Values estimated by a neural network for known or invented materials (not calculations).

Q: What does an ML model of a dielectric-dependent hybrid + spin-orbit coupling give for YScO3/PbHfO3, (001) orientation, at the in-plane lattice constant of PrScO3 (remark: this method failed a lab check)?
A: The VBO (YScO3 − PbHfO3) is -0.75 eV.

Task: estimate the ML model of a dielectric-dependent hybrid + spin-orbit coupling result for KNbO3/AgNbO3, (001) orientation, at the in-plane lattice constant of SrTiO3 (remark: this method failed a lab check).
Answer: VBO (KNbO3 − AgNbO3) -0.87 eV

Task: estimate the ML model of a dielectric-dependent hybrid + spin-orbit coupling result for K0.5Ag0.5TaO3/SrSn0.5Ti0.5O3 on KTa0.25Nb0.75O3(001) (remark: this method failed a lab check).
Answer: VBO (K0.5Ag0.5TaO3 − SrSn0.5Ti0.5O3) 0.43 eV

Task: estimate the ML model of a dielectric-dependent hybrid + spin-orbit coupling result for YInO3/Sr0.5Pb0.5Hf0.25Ti0.75O3, (001) orientation, at the in-plane lattice constant of PbSn0.5Ti0.5O3 (remark: this method failed a lab check).
Answer: VBO (YInO3 − Sr0.5Pb0.5Hf0.25Ti0.75O3) -0.69 eV

Q: What does an ML model of a dielectric-dependent hybrid + spin-orbit coupling give for PbTi0.5Zr0.5O3/Pb0.5Ca0.5HfO3, (001) orientation, at the in-plane lattice constant of SrHfO3 (remark: this method failed a lab check)?
A: The VBO (PbZr0.5Ti0.5O3 − Ca0.5Pb0.5HfO3) is -0.08 eV.

Task: estimate the ML model of a dielectric-dependent hybrid + spin-orbit coupling result for NaSb0.75Ta0.25O3/BiGaO3, (001) orientation, at the in-plane lattice constant of LSAT (remark: this method failed a lab check).
Answer: VBO (NaTa0.25Sb0.75O3 − BiGaO3) -1.71 eV

Q: What does an ML model of a dielectric-dependent hybrid + spin-orbit coupling give for SrSnO3/SrZrO3 on LaAl0.25Sc0.75O3(001) (remark: this method failed a lab check)?
A: The VBO (SrSnO3 − SrZrO3) is -0.18 eV.

Q: What does an ML model of a dielectric-dependent hybrid + spin-orbit coupling give for NaSb0.25Ta0.75O3/NaSbO3, (001) orientation, at the in-plane lattice constant of SrTiO3 (remark: this method failed a lab check)?
A: The VBO (NaTa0.75Sb0.25O3 − NaSbO3) is 0.24 eV.

Task: estimate the ML model of a dielectric-dependent hybrid + spin-orbit coupling result for PbTiO3/LaAl0.25Sc0.75O3 on PbSn0.75Ti0.25O3(001) (remark: this method failed a lab check).
Answer: VBO (PbTiO3 − LaAl0.25Sc0.75O3) 1.04 eV

Q: What does an ML model of a dielectric-dependent hybrid + spin-orbit coupling give for CaTi0.5Sn0.5O3/K0.5Ag0.5Ta0.5Nb0.5O3, (001) orientation, at the in-plane lattice constant of Ba0.5Sr0.5Zr0.25Ti0.75O3 (remark: this method failed a lab check)?
A: The VBO (CaSn0.5Ti0.5O3 − K0.5Ag0.5Ta0.5Nb0.5O3) is -0.71 eV.

Q: What does an ML model of a dielectric-dependent hybrid + spin-orbit coupling give for Sr0.5Ca0.5SnO3/PbTiO3 on SrTiO3(001) (remark: this method failed a lab check)?
A: The VBO (Sr0.5Ca0.5SnO3 − PbTiO3) is -1.91 eV.

Task: estimate the ML model of a dielectric-dependent hybrid + spin-orbit coupling result for PbTi0.75Zr0.25O3/Ba0.5Ca0.5Hf0.75Ti0.25O3, (001) orientation, at the in-plane lattice constant of LaScO3 (remark: this method failed a lab check).
Answer: VBO (PbZr0.25Ti0.75O3 − Ba0.5Ca0.5Hf0.75Ti0.25O3) 1.26 eV

Task: estimate the ML model of a dielectric-dependent hybrid + spin-orbit coupling result for Na0.5K0.5TaO3/KTaO3, (001) orientation, at the in-plane lattice constant of NaNbO3 (remark: this method failed a lab check).
Answer: VBO (K0.5Na0.5TaO3 − KTaO3) 0.01 eV

Task: estimate the ML model of a dielectric-dependent hybrid + spin-orbit coupling result for β-Ga1.25Al0.75O3/β-AlGaO3, (−201) orientation, at the in-plane lattice constant of β-Al0.25In0.25Ga1.5O3 (remark: this method failed a lab check).
Answer: VBO (β-Al0.75Ga1.25O3 − β-AlGaO3) 0.07 eV

Task: estimate the ML model of a dielectric-dependent hybrid + spin-orbit coupling result for K0.5Ag0.5Ta0.5Nb0.5O3/PbGe0.25Ti0.75O3, (001) orientation, at the in-plane lattice constant of SrTiO3 (remark: this method failed a lab check).
Answer: VBO (K0.5Ag0.5Ta0.5Nb0.5O3 − PbTi0.75Ge0.25O3) -0.73 eV

Q: What does an ML model of a dielectric-dependent hybrid + spin-orbit coupling give for Sr0.5Pb0.5Zr0.25Ti0.75O3/KNb0.5Ta0.5O3, (001) orientation, at the in-plane lattice constant of AgTaO3 (remark: this method failed a lab check)?
A: The VBO (Sr0.5Pb0.5Zr0.25Ti0.75O3 − KTa0.5Nb0.5O3) is 1.10 eV.

Task: estimate the ML model of a dielectric-dependent hybrid + spin-orbit coupling result for BaSnO3/NaSbO3 on Ba0.5Ca0.5SnO3(001) (remark: this method failed a lab check).
Answer: VBO (BaSnO3 − NaSbO3) -0.03 eV

Task: estimate the ML model of a dielectric-dependent hybrid + spin-orbit coupling result for β-Ga1.25Al0.75O3/β-In0.25Al0.75GaO3, (−201) orientation, at the in-plane lattice constant of β-Al1.5Ga0.5O3 (remark: this method failed a lab check).
Answer: VBO (β-Al0.75Ga1.25O3 − β-Al0.75In0.25GaO3) -0.26 eV

Q: What does an ML model of a dielectric-dependent hybrid + spin-orbit coupling give for Na0.5Ag0.5Ta0.5Nb0.5O3/CaSnO3, (001) orientation, at the in-plane lattice constant of KSbO3 (remark: this method failed a lab check)?
A: The VBO (Na0.5Ag0.5Ta0.5Nb0.5O3 − CaSnO3) is 1.29 eV.

Q: What does an ML model of a dielectric-dependent hybrid + spin-orbit coupling give for LaScO3/SrSnO3, (001) orientation, at the in-plane lattice constant of Y0.5Bi0.5Sc0.25Lu0.75O3 (remark: this method failed a lab check)?
A: The VBO (LaScO3 − SrSnO3) is 0.64 eV.

Q: What does an ML model of a dielectric-dependent hybrid + spin-orbit coupling give for β-Al0.25In0.25Ga1.5O3/β-Al1.5Ga0.5O3 on β-Al0.5In0.5GaO3(001) (remark: this method failed a lab check)?
A: The VBO (β-Al0.25In0.25Ga1.5O3 − β-Al1.5Ga0.5O3) is 0.28 eV.

Task: estimate the ML model of a dielectric-dependent hybrid + spin-orbit coupling result for Ba0.5Sr0.5Zr0.75Hf0.25O3/SrZr0.25Ti0.75O3 on PbSnO3(001) (remark: this method failed a lab check).
Answer: VBO (Ba0.5Sr0.5Zr0.75Hf0.25O3 − SrZr0.25Ti0.75O3) -0.61 eV

Task: estimate the ML model of a dielectric-dependent hybrid + spin-orbit coupling result for Ca0.5Pb0.5Hf0.5Ti0.5O3/BaSn0.75Zr0.25O3, (001) orientation, at the in-plane lattice constant of BaSnO3 (remark: this method failed a lab check).
Answer: VBO (Ca0.5Pb0.5Hf0.5Ti0.5O3 − BaZr0.25Sn0.75O3) 1.51 eV

Q: What does an ML model of a dielectric-dependent hybrid + spin-orbit coupling give for BaHf0.75Ti0.25O3/PbSnO3 on Ba0.5Ca0.5SnO3(001) (remark: this method failed a lab check)?
A: The VBO (BaHf0.75Ti0.25O3 − PbSnO3) is -0.69 eV.

Task: estimate the ML model of a dielectric-dependent hybrid + spin-orbit coupling result for β-In0.5Al0.5GaO3/β-AlGaO3, (−201) orientation, at the in-plane lattice constant of β-Al1.25In0.5Ga0.25O3 (remark: this method failed a lab check).
Answer: VBO (β-Al0.5In0.5GaO3 − β-AlGaO3) 0.53 eV

Q: What does an ML model of a dielectric-dependent hybrid + spin-orbit coupling give for Pb0.5Ba0.5TiO3/Pb0.5Ca0.5SnO3, (001) orientation, at the in-plane lattice constant of SrZrO3 (remark: this method failed a lab check)?
A: The VBO (Ba0.5Pb0.5TiO3 − Ca0.5Pb0.5SnO3) is 0.23 eV.

Q: What does an ML model of a dielectric-dependent hybrid + spin-orbit coupling give for CaHfO3/Sr0.5Pb0.5Sn0.75Ge0.25O3 on SrTiO3(001) (remark: this method failed a lab check)?
A: The VBO (CaHfO3 − Sr0.5Pb0.5Sn0.75Ge0.25O3) is -0.86 eV.

Q: What does an ML model of a dielectric-dependent hybrid + spin-orbit coupling give for La0.5Bi0.5Al0.75Sc0.25O3/SrTiO3 on KTaO3(001) (remark: this method failed a lab check)?
A: The VBO (La0.5Bi0.5Al0.75Sc0.25O3 − SrTiO3) is 0.05 eV.

Task: estimate the ML model of a dielectric-dependent hybrid + spin-orbit coupling result for Ba0.5Pb0.5Zr0.25Hf0.75O3/SrHfO3, (001) orientation, at the in-plane lattice constant of CaHfO3 (remark: this method failed a lab check).
Answer: VBO (Ba0.5Pb0.5Zr0.25Hf0.75O3 − SrHfO3) 0.94 eV

Q: What does an ML model of a dielectric-dependent hybrid + spin-orbit coupling give for SrZrO3/SrSnO3 on PbZrO3(001) (remark: this method failed a lab check)?
A: The VBO (SrZrO3 − SrSnO3) is 0.06 eV.

Task: estimate the ML model of a dielectric-dependent hybrid + spin-orbit coupling result for PbTiO3/SrSn0.5Hf0.5O3, (001) orientation, at the in-plane lattice constant of SrHf0.75Sn0.25O3 (remark: this method failed a lab check).
Answer: VBO (PbTiO3 − SrHf0.5Sn0.5O3) 1.71 eV

Q: What does an ML model of a dielectric-dependent hybrid + spin-orbit coupling give for β-In0.25Ga1.75O3/β-Al1.5Ga0.5O3 on β-Al0.5In0.5GaO3(001) (remark: this method failed a lab check)?
A: The VBO (β-In0.25Ga1.75O3 − β-Al1.5Ga0.5O3) is 0.25 eV.